ML estimates for known or invented materials (not simulated directly)

When triclinic AgFeCr₂O₈·2H₂O(001) surface in P-1 (from the bulk band edges) is calculated with ML-r2SCAN, the ionization potential is 6.58 eV.
When the (010) surface of BaLaCuO3 in Cmcm (from the bulk band edges) is calculated with ML-r2SCAN, the ionization potential is 2.73 eV.